Calculated results with some random noise added

4H-SiC, Be–B complex (Be_Si–B_Si) by approximate HSE => transition level below conduction band (-1/-2) 2.39 eV